Neural-network predictions for materials that may not exist (not simulated directly).

With ML-DFT (r2SCAN), we obtain for AlSr/a-Al2O3 (remark: a learned potential made the glass) a work of separation with slabs frozen at the interface geometry of 1.93 J/m^2.
With ML-r²SCAN+rVV10, we obtain for P63/mmc Mg(10-11) on Cmcm Ca3VN3(100) (remark: this method failed a lab check) a work of separation per unit area of 0.97 J/m^2.
Calculations on the (0001) surface of BaSb2O6 (P63/mcm) (from the bulk band edges) with ML-hybrid DFT (HSE06) yield a VBM depth below vacuum of 5.45 eV.
Calculations on Pt5Mg4Sr (P4/mmm) with ML-DFT (r2SCAN) yield a formation energy per atom of -0.82 eV atom⁻¹.
Calculations on a nitrogen substitutional on sulfur in Mg2TeS (I-42d) with an ML model of the study of a defect (r²SCAN, against HSE06's band edges) (remark: further charges may be stable) yield a mid-gap defect formation energy in the most favourable chemical-potential limit of 1.07 eV.
Calculations on NaBr(100)/rhombohedral MoS2(0001) with ML-r²SCAN+rVV10 (remark: this method failed a lab check) yield a work of separation per unit area of 0.24 J/m^2.
With ML-r²SCAN with HSE06's shift, we obtain for melt-quenched amorphous Zn0.44Si0.34P0.22Ox (remark: a learned potential made the glass; this method failed a lab check) a predicted Eg (Tauc) of 4.76 eV.
Calculations on a ScVO4(101)/MgAl2Se4(0001) heterostructure, lattice match 2 with ML-r²SCAN+rVV10 with HSE06 band edges yield a band offset VBM(ScVO4) − VBM(MgAl2Se4) of -1.95 eV.